Estimates, from a fitted model

ML-estimated elastic constant C12 [GPa]
Al3 Bi2 O20 P3 V2 | 36.1
H1 La1 S1 | 49.9
H6 K2 Sn1 [P42/mnm] | 8.5
Ca2K2O3 | 31.8
Sn3MgV2O9 | 92
Zr2Cu0.71Ni0.29 | 93
O20 P5 Pr3 Tm2 | 42.7
Pb0.95Sn0.05F2 | 45.2
Fe0.22Co0.78F2 | 87
Yb0.03Zr0.97C0.95 | 98
Mg0.97Mn0.03O2Na2 | 42.8
Ti0.83V0.17 | 91
AlSe (aluminum monoselenide) | 28.4
Zn0.22Ni0.666F0.074Pt1.04 [P4/mmm] | 167
Ru0.47Nb0.53 | 182
Dy1.6Lu0.4Ti2O7 | 124
Mg1 O9 Pb3 Ta2 | 80
Al4 Ge2 Mn1 Tb2 | 59
Nd0.47Pr0.47S | 27.8
F2 | 3.57
Co0.98Fe0.02O2H2 | 58
Hg3 S4 Se3 Ti2 | 28.7
Ti0.63Ge0.37O2 | 157
Mg2Ge0.3Si0.7 [Fm-3m] | 22.8